Estimated by a model fitted to DFT

tetragonal VNi3 (001)/orthorhombic RuGa2 (010) junction | ML-predicted r²SCAN+rVV10 (remark: this method failed a lab check: work of separation) | interfacial work of separation: 3.98 J/m²